Machine-learned estimates follow: all values approximate what the named method would give, and none is a calculation or measurement. Some random noise has been added.

ML-predicted DFT (r2SCAN) predicts the dopant segregation energy (best interface site relative to the semiconductor interior, negative if the interface is preferred) for one gold atom in an interstitial position placed at the NiSi2-on-Ge(001) interface (remark: an idealized interface) to be about -2.2 eV.
Result for a single zirconium interstitial at the interface of Nb on Si(001) (remark: an idealized interface), ML-predicted DFT (r2SCAN) level, interfacial dopant segregation energy: -1.5 eV.
System: interstitial gold at the plane of contact between Cu and Ge(110) (remark: an idealized interface); functional: ML-predicted DFT (r2SCAN); segregation energy per atom (most stable interface position minus a position inside the semiconductor): about -2.7 eV.
For the bulk-to-interface transfer energy (dopant energy at the best interface site minus that in the semiconductor) of the Ru_i defect at the Si(111) face beneath a layer of Cd (remark: an idealized interface), ML-predicted DFT (r2SCAN) yields -1.31 eV.
Going by ML-predicted DFT (r2SCAN), the dopant segregation energy (positive if the dopant prefers the semiconductor interior to every interface site) for the magnesium-on-Si substitution where Rh2Si meets Si(110) (remark: an idealized interface) should be about -3.1 eV.
[ML-predicted DFT (r2SCAN)] The segregation energy per dopant atom for tellurium substituting for Si at the interface of Si(001) with an overlayer of Os (remark: an idealized interface) is about -2.8 eV.
The ML-predicted DFT (r2SCAN) value of the dopant segregation energy for the Mg_Si substitutional defect at the Si(001) face beneath a layer of NiGa (CsCl type) (remark: an idealized interface) is -3.9 eV.
For reference, the ML-predicted DFT (r2SCAN) segregation energy per atom (most stable interface position minus a position inside the semiconductor) for phosphorus substituting for Si at the ScTaO4/SiGe(001) interface (remark: an idealized interface; a learned potential made the glass) is -1.0 eV.
The dopant segregation energy obtained with ML-predicted DFT (r2SCAN) for the Al0.6Ti0.4O1.7/Si(001) heterointerface hosting one hydrogen atom in an interstitial position (remark: an idealized interface; a learned potential made the glass) is -0.8 eV.
Modelling substitutional gallium on the Si site in the interfacial region of Nb3Ge/Si(111) (remark: an idealized interface) with ML-predicted DFT (r2SCAN), one finds that the segregation energy (minimum dopant energy over interface sites minus its energy within the semiconductor) is -0.91 eV.
Based on ML-predicted DFT (r2SCAN), the interface segregation energy (lowest-energy interface site minus semiconductor bulk site) for one zinc atom in place of a host Ge atom at the Ge(001) face beneath a layer of La2O3 (remark: an idealized interface; a learned potential made the glass) is estimated at -0.4 eV.
If ML-predicted DFT (r2SCAN) is used for the platinum interstitial located at the Si(001)/La2O3 boundary (remark: an idealized interface; a learned potential made the glass), the resulting bulk-to-interface transfer energy (dopant energy at the best interface site minus that in the semiconductor) is about -0.3 eV.
For interstitial copper in the interfacial region of Rh (fcc)/Si(001) (remark: an idealized interface), the ML-predicted DFT (r2SCAN) best-site segregation energy is about -1.17 eV.
Question: For selenium at a site normally held by Si at the Si(001) face beneath a layer of Os (remark: an idealized interface), what is the best-site segregation energy (interface minus semiconductor interior) in ML-predicted DFT (r2SCAN)? Answer: about -2.1 eV.
